- ZnIn3 in Cmmm: ML-r2SCAN modulus of elasticity in shear 8 GPa